All results below come from a machine-learned surrogate that estimates what the named method would give; none is a calculation or measurement. Some random noise has been added.

Turning to Mn on Y's site next to interstitial Cl in cubic Y2O3 (Ia-3), the estimated HSE06 E_bind for neutral pair from neutral constituents (positive if bound) amounts to 1.74 eV.
For reference, the estimated HSE06 binding energy (positive if they attract) (between neutral defects) for a H-on-S substitution neighboring an interstitial Li atom in molybdenite (moly disulfide) (P6_3/mmc, #194) is about 1.1 eV.
For O on N's site next to Si on N's site in wurtzite GaN (P63mc), the E_bind for neutral pair from neutral constituents (positive means attraction) expected from estimated HSE06 is 2.44 eV.
Within the estimated HSE06 approximation, the association energy (positive means attraction) for neutral defects for an arsenic dopant on a nitrogen site next to a tantalum interstitial in β-trisilicon tetranitride (P6<sub>3</sub>/m) takes the value 0.69 eV.
With exchange and correlation described by estimated HSE06, the binding energy of the complex for neutral pair from neutral constituents (positive = bound) for the Cd–Sc complex (Cd<sub>Zr</sub>–Sc<sub>Si</sub>) in zircon (ZrSiO<sub>4</sub>) is about -0.1 eV.
With the estimated HSE06 functional, the neutral binding energy (referenced to the two isolated neutral defects, positive if pairing is favoured) for one Ti atom adsorbed on the sheet as a nearest neighbour of Y substituting for Te in single-layer molybdenum ditelluride works out to 1.0 eV.
Within estimated HSE06, the binding energy for neutral pair from neutral constituents (positive = bound) for substitutional Re on the Sc site adjacent to substitutional Ge on the Sc site (ReSc–GeSc) in C-type Sc2O3 comes to 0.3 eV.
With estimated HSE06, the binding energy E_b for neutral pair from neutral constituents (positive = bound) for N incorporated on the Sb sublattice complexed with the Pd interstitial in GaSb is 1.0 eV.
For the complex formed by a N-on-O substitution and an Ag-on-Ce substitution in ceria (CeO2) (Fm-3m), we find the estimated HSE06 binding energy (positive if they attract) (between neutral defects) to be about 0.6 eV.
Next is the complex formed by interstitial chlorine and bismuth on the nitrogen site in alpha-GaN, where estimated HSE06 puts the pairing energy for neutral defects (positive = bound) at 0.3 eV.
The estimated HSE06 prediction for the E$_b$ for neutral pair from neutral constituents (positive = bound) of the Pt$_\text{Ga}$-Pt$_\text{Ga}$ complex in GaSb is 0.5 eV.
The complex binding energy for neutral defects (positive if bound) obtained with estimated HSE06 for the Al-Te pair (Al_Hf–Te_O) in m-HfO₂ is 1.8 eV.
The estimated HSE06 data give the binding energy (positive if they attract) (between neutral defects) for a defect pair of an Ag interstitial and a W self-interstitial in 2H-tungsten diselenide as 0.4 eV.
For a system consisting of Ni in an interstitial position paired with vanadium in an interstitial position in quartz-type GeO$_2$, the estimated HSE06 association energy (energy cost of separating the pair) for neutral pair from neutral constituents is 0.8 eV.
